ML-r2SCAN meta-GGA predicts that the ScIrGe<sub>3</sub>(100) surface (#107) has an E<sub>vac</sub> − E<sub>F</sub> of 4.41 eV.

ML-r2SCANh predicts that InBi2O4F (P4/mmm) has a heat of formation of -1.64 eV per atom.

ML-HSE06 hybrid DFT predicts that the Mn<sub>3</sub>In<sub>13</sub>GaFe<sub>11</sub>O<sub>42</sub>(100) surface (#15) (from the bulk band edges) has an ionization energy of 6.28 eV.

ML-r2SCAN meta-GGA gives CsIr<sub>2</sub>Pb<sub>2</sub> (#139) a compression modulus of 35.4 GPa.

ML-r2SCAN meta-GGA predicts that amorphous BYO<sub>x</sub>N<sub>y</sub> (B:Y = 77:23, O:N = 78:22) (remark: a learned potential made the glass) has a static relative permittivity ε<sub>r</sub> of 8.0.

ML-HSE06 hybrid DFT predicts that the (0001) surface of SnSe2 (R-3m) (from the bulk band edges) has an ionization energy of 6.50 eV.

ML-r2SCAN with hybrid band edges gives amorphous Zn0.9Hf0.1O0.67N0.29 on InAs (remark: a learned potential made the glass; this method failed a lab check) a ΔE<sub>c</sub> (Zn<sub>0.9</sub>Hf<sub>0.1</sub>O<sub>0.67</sub>N<sub>0.29</sub> minus InAs) of 1.05 eV.

ML-r2SCAN+rVV10 predicts that a Pt(111)/KBr(001) (rock salt type) stack (remark: this method failed a lab check) has a W<sub>sep</sub> of 0.56 J m⁻².

ML-r2SCAN meta-GGA gives the Rh<sub>5</sub>YGa<sub>4</sub>(111) surface (#123) an E<sub>vac</sub> − E<sub>F</sub> of 4.33 eV.

ML-PBE0 predicts that KLa<sub>3</sub>Y<sub>2</sub>Ti<sub>2</sub>O<sub>12</sub> (#201) (remark: without LO-TO splitting) has an ω<sub>max</sub>(Γ) of 754 cm^-1.

ML-r2SCAN+U gives a neutral O vacancy in Tl4Ca8FeTiTa10O39 (P1) (O-rich) a formation energy of 5.34 eV.

ML-HSE06 hybrid DFT gives SrCaZr<sub>2</sub>Bi<sub>4</sub>S<sub>12</sub> (#5) a predicted band-gap energy of 2.20 eV.